Within ML-r2SCAN with HSE06's shift, amorphous 83.3SiO2·11.1La2O3·5.6PbO (remark: a learned potential made the glass; this method failed a lab check) is found to have a predicted optical band gap E_g from the Tauc plot of 6.05 eV.

amorphous 74.2SiO2·21.4Al2O3·4.4B2O3 was studied in ML-r2SCAN with HSE06's shift (remark: a learned potential made the glass; this method failed a lab check), where its predicted optical band gap E_g from the Tauc plot equals 6.64 eV.

amorphous Si81B12Te5Al2 oxide was studied in ML-r2SCAN with HSE06's shift (remark: a learned potential made the glass; this method failed a lab check), where its predicted optical band gap E_g from the Tauc plot equals 5.88 eV.

a-P2O5 was studied in ML-r2SCAN with HSE06's shift (remark: a learned potential made the glass; this method failed a lab check), where its predicted optical band gap E_g from the Tauc plot equals 7.15 eV.